Note: every value here is a machine-learned estimate of the named method's result; none was calculated or measured. Some random noise has been added.

The entry for the Nb_i defect placed at the Al0.6Nd0.4O1.5-on-Si(001) interface (remark: an idealized interface; a learned potential made the glass) records the ML-DFT-r2SCAN segregation energy (best interface site versus semiconductor bulk, negative values favour pile-up) as about -0.88 eV.
For the segregation energy per atom (most stable interface position minus a position inside the semiconductor) for bismuth substituting for Si at the interface between Y3Ge5 and Si(111) (remark: an idealized interface), the ML-DFT-r2SCAN value is about -1.0 eV.
As for interstitial nickel at the alpha-FeSi2/Si(001) interface (remark: an idealized interface), the solute segregation energy (energy with the dopant at its preferred interface site less that with it in the semiconductor) with ML-DFT-r2SCAN comes out at -1.2 eV.
The table lists the ML-DFT-r2SCAN best-site segregation energy (interface minus semiconductor interior) for Zn (hcp) on Si(001) with lithium at an interstitial site at the interface (remark: an idealized interface) as about -1.0 eV.
The short answer is that the ML-DFT-r2SCAN interfacial segregation energy for the nitrogen interstitial located at the SiGe(001)/LuSi boundary (remark: an idealized interface) is -2.5 eV.
[ML-DFT-r2SCAN] The interface segregation energy (lowest-energy interface site minus semiconductor bulk site) for an extra scandium atom between lattice sites at the Si(001) face beneath a layer of BaSi (relaxed from COD 2311051) (remark: an idealized interface) is -2.4 eV.
Q: What is the ML-DFT-r2SCAN dopant segregation energy for a single zirconium interstitial at the interface between PdCoO2 and Si(111) (remark: an idealized interface)? A: -3.3 eV.
If you need the segregation energy (negative when the best interface site is more stable than a site inside the semiconductor) for iron at an interstitial site at the interface of CaGe on Ge(001) (remark: an idealized interface), ML-DFT-r2SCAN gives -1.17 eV.
